Estimated by a model fitted to DFT

Formula, Theory, Remark, Result
rhombohedral NiBr2(0001)/orthorhombic FeSe2(010), ML-estimated r2SCAN+rVV10, -, interface separation energy 0.25 J/m^2
trigonal Sb2Te(0001)/tetragonal ZrSiSe(001), ML-estimated r2SCAN+rVV10, -, interface separation energy 0.32 J/m^2
rhombohedral NdAlO3(10-14)/rhombohedral ZnTiO3(10-14), ML-estimated r2SCAN+rVV10, -, interface separation energy 2.11 J/m^2
cubic Sc2O3(110)/cubic KTaO3(110), ML-estimated r2SCAN+rVV10, -, interface separation energy 1.44 J/m^2
TiSi2(010) (Cmcm)/tetragonal Co2B(110), ML-estimated r2SCAN+rVV10, -, interface separation energy 4.99 J/m^2
L12 Ni3Si(110)/cubic Mo3Ge(100), ML-estimated r2SCAN+rVV10, -, interface separation energy 5.04 J/m^2
Ti(0001)/MoSi2(101) interface, ML-estimated r2SCAN+rVV10, "this method has passed no lab check, and failed one on pairs that react", work of interfacial separation per unit area 4.53 J/m^2
C15 LuIr2(100)/cubic FeNi3(100), ML-estimated r2SCAN+rVV10, -, interface separation energy 4.07 J/m^2
MAX-phase Ti2AlN(0001)/hexagonal Ho(10-11), ML-estimated r2SCAN+rVV10, -, interface separation energy 3.11 J/m^2
rhombohedral ZnPdF6(0001)/cubic Rb2O(111), ML-estimated r2SCAN+rVV10, -, interface separation energy 1.7 J/m^2
1T-PdTe2(0001)/cubic BAs(111)A, ML-estimated r2SCAN+rVV10, this method failed a lab check: work of separation, interface separation energy 0.46 J/m^2
P63/mmc Ti3Al(10-10) on Fm-3m YP(100), ML-estimated r2SCAN+rVV10, -, interface separation energy 2.34 J/m^2
hexagonal NbB2(10-11)/fluorite-type NiSi2(110), ML-estimated r2SCAN+rVV10, -, interface separation energy 2.49 J/m^2
P63/mmc V2AlC(0001) on Pm-3m TiRe(110), ML-estimated r2SCAN+rVV10, -, interface separation energy 6.07 J/m^2
Pn-3m SiC2N4(100) on Imm2 SrSi6N8(100), ML-estimated r2SCAN+rVV10, -, interface separation energy 1.75 J/m^2
hexagonal Hf5Si3(0001)/rhombohedral LiRhO2(0001), ML-estimated r2SCAN+rVV10, this method failed a lab check: work of separation, interface separation energy 2.3 J/m^2
orthorhombic BaAu2P4(001)/orthorhombic Bi2SiO5(110), ML-estimated r2SCAN+rVV10, -, interface separation energy 0.6 J/m^2
P63/mmc MoSe2(0001) on Pnma GdScO3(001), ML-estimated r2SCAN+rVV10, -, interface separation energy 0.42 J/m^2
P4/nmm PaAs2(001) on P-3m1 La2O3(0001), ML-estimated r2SCAN+rVV10, this method failed a lab check: work of separation, interface separation energy 1.45 J/m^2
cubic CoGa(110)/fcc Ag(111), ML-estimated r2SCAN+rVV10, -, interface separation energy 2.37 J/m^2
hexagonal WC(10-10)/AlB2-type ThNi2(10-11), ML-estimated r2SCAN+rVV10, -, interface separation energy 4.26 J/m^2
monoclinic Pd7Se2(001)/bcc Li(110), ML-estimated r2SCAN+rVV10, -, interface separation energy 2.73 J/m^2
cubic YNiBi(110)/stannite Cu2CdGeTe4(001), ML-estimated r2SCAN+rVV10, -, interface separation energy 1.33 J/m^2
trigonal NiTe2(0001)/WC-type MoP(10-11), ML-estimated r2SCAN+rVV10, -, interface separation energy 1.7 J/m^2